Estimates from a network trained on simulations (not simulated directly).

Q: What does an ML model of the study of a defect (r2SCAN, against HSE06's band edges) give for an interstitial magnesium atom in RhPd3Ca6O12 [P-1] (remark: further charges may be stable)?
A: The ΔEf of the defect at midgap under optimal growth conditions for its formation is 3.24 eV.

Q: What does an ML model of the study of a defect (r2SCAN, against HSE06's band edges) give for a nitrogen dopant on an oxygen site in gallium vanadate [R3c] (remark: further charges may be stable)?
A: The ΔEf of the defect at midgap under optimal growth conditions for its formation is 3.90 eV.

Task: estimate the ML-r2SCAN+rVV10 with HSE06 band edges result for interstitial Li in AgMgGaSe3 [Cm] (in the growth that favours it most) (remark: further charges may be stable).
Answer: defect formation energy at mid-gap 0.75 eV

Q: What does ML-r2SCAN with HSE06 band edges give for a germanium dopant on a nitrogen site in Ba3Si6O9N4 [P3] (under the most favorable growth conditions for the defect) (remark: further charges may be stable)?
A: The defect formation energy at mid-gap is 3.61 eV.

Q: What does ML-r2SCAN with HSE06 band edges give for C on Mn's site in C14H8Mn2N2O10 [P21/c] (in the growth that favours it most) (remark: further charges may be stable)?
A: The defect formation energy at mid-gap is 2.49 eV.

Task: estimate the ML-r2SCAN+rVV10 with HSE06 band edges result for Si on Se's site in Tl2HfSe3 [P21/m] (in the growth that favours it most) (remark: further charges may be stable).
Answer: defect formation energy at mid-gap 2.22 eV

Q: What does ML-r2SCAN with HSE06 band edges give for a germanium dopant on a selenium site in lanthanum fluoride selenide [P6_3/mmc] (under the most favorable growth conditions for the defect) (remark: further charges may be stable)?
A: The defect formation energy at mid-gap is 2.00 eV.

Task: estimate the ML-r2SCAN+rVV10 with HSE06 band edges result for an antimony-on-indium antisite defect in Sc3InSb4 [P-43m] (under the most favorable growth conditions for the defect) (remark: further charges may be stable).
Answer: defect formation energy at mid-gap 1.26 eV